Q: What does ML-r²SCAN give for MgTiO3 (No. 161)?
A: The electron effective mass is 3.9 m₀.

Task: estimate the ML-r²SCAN result for InGaAs2(001) contacted by NbS.
Answer: interfacial energy γ 0.28 J m-2

Q: What does ML-r²SCAN give for a crystalline TaZrN2 electrode on a-HfO2 (remark: a learned potential made the glass; this method failed a lab check)?
A: The effective work function (EWF) is 4.29 eV.

Task: estimate the ML-r2SCAN+rVV10 result for a bilayer of NbMoSe4 (remark: this method failed a lab check).
Answer: reversible work of separation per unit interface area 0.373 J m-2

Task: estimate the ML-r2SCAN+rVV10 result for a-LaCH (atomic ratio La:C:H = 22:75:3, 2.462 g/cm3) (remark: a learned potential made the glass).
Answer: E_form -0.06 eV atom⁻¹

Task: estimate the ML-r²SCAN result for ZrAgAl (No. 63).
Answer: ħω_p 3.17 eV

Q: What does ML-HSE06 give for v_H in Li(CH3)BH4 (No. 62) (remark: further charges may be stable)?
A: The charge-state transition level (+/0) referenced to the VBM is 4.13 eV.

Q: What does ML-r2SCAN+rVV10 give for a-InGe2Te7 (remark: a learned potential made the glass)?
A: The modulus of elasticity in tension is 22.4 GPa.

Q: What does ML-HSE06 give for the (010) surface of CoMn2O5 (Cc) (from the bulk band edges)?
A: The ionisation energy is 7.08 eV.

Q: What does ML-r²SCAN give for Tl solute in Pd at 600 K?
A: The free energy of grain boundary segregation is -0.27 eV.

Q: What does ML-r²SCAN give for neutral v_O in CaRu2O6 (No. 136) (under oxygen-rich conditions)?
A: The E_f is 2.51 eV.

Q: What does ML-r2SCAN+U give for orthorhombic GdFeO3 (T = 300 K)?
A: The isotopically pure lattice thermal conductivity is 5.7 W m⁻¹ K⁻¹.

Task: estimate the ML model of the study of a defect (r2SCAN, against HSE06's band edges) result for La_i in Mg2Si (No. 225) (remark: further charges may be stable).
Answer: defect formation energy for a midgap Fermi level, minimized over the allowed atomic chemical potentials 2.71 eV

Q: What does ML-r²SCAN give for the dilute limit of Ge doping in Au?
A: The impurity solution energy relative to its pure element is 0.65 eV.

Q: What does ML-r²SCAN give for a Zr2Nb4AlPd2(011) slab (No. 71)?
A: The work function φ is 3.86 eV.

Task: estimate the ML-r2SCAN+rVV10 result for AlYC2 (No. 166).
Answer: G 95 GPa

Q: What does ML-r2SCAN+rVV10 give for a bilayer of CuTe2Br (remark: this method failed a lab check)?
A: The reversible work of separation per unit interface area is 0.314 J m-2.

Q: What does ML-r²SCAN give for amorphous Sb52Al48 oxynitride with 13% N (remark: a learned potential made the glass)?
A: The predicted band gap E_g including band-tail states is 2.51 eV.

Q: What does ML-r2SCAN+rVV10 with HSE06 band edges give for the In(101)/orthorhombic perovskite-structured LaGaO3(100) interface?
A: The n-type SBH is 1.69 eV.

Q: What does ML-r²SCAN give for an InGeAl2(001) slab (No. 123)?
A: The γ_surf is 0.45 J m-2.

Q: What does ML-r²SCAN give for the (11-20) surface of LiRuGa2 (P63mc)?
A: The work function φ is 4.11 eV.

Q: What does an ML model of a dielectric-dependent hybrid + spin-orbit coupling give for the junction between KNbO3 and BaHf0.25Ti0.75O3 (substrate: CaZr0.75Hf0.25O3(001)) (remark: this method failed a lab check)?
A: The VBO (KNbO3 relative to BaHf0.25Ti0.75O3) is 0.13 eV.

Task: estimate the ML model of a dielectric-dependent hybrid + spin-orbit coupling result for the junction between KNb0.75Sb0.25O3 and Sr0.5Pb0.5Hf0.75Ge0.25O3 (substrate: KNbO3(001)) (remark: this method failed a lab check).
Answer: VBO (KNb0.75Sb0.25O3 relative to Sr0.5Pb0.5Hf0.75Ge0.25O3) -1.03 eV

Task: estimate the ML-r²SCAN result for GaFe48Ge7As8 (No. 187).
Answer: bulk modulus 142 GPa

Task: estimate the ML-r²SCAN result for DyAu2In2 (No. 166) (remark: 4f levels left out).
Answer: predicted band gap E_g 0.00 eV

Q: What does ML-r2SCAN with HSE06's shift give for a-AsTeSe (atomic ratio As:Te:Se = 58:35:7) (remark: a learned potential made the glass; this method failed a lab check)?
A: The predicted Tauc gap is 0.74 eV.

Q: What does ML-r²SCAN give for NiSb2 on Si(001)?
A: The interfacial energy γ is 0.70 J m-2.

Q: What does ML-r²SCAN give for Ti5CoSb3 (No. 193)?
A: The G is 68 GPa.

Q: What does ML-r²SCAN give for C3CuN (No. 221) (remark: without LO-TO splitting)?
A: The top zone-centre optical mode is 2128 cm⁻¹.

Task: estimate the ML-HSE06 result for Li2O (No. 136).
Answer: ε_inf 2.70

Task: estimate the ML-r2SCAN+rVV10 with HSE06 band edges result for a film of face-centered cubic Ag(111) on tetragonal SrTiN2(001) (remark: this method failed a lab check).
Answer: n-type SBH 0.98 eV

Q: What does ML-r2SCAN+rVV10 give for MgCo3F10 (P21/c)?
A: The bulk modulus is 70 GPa.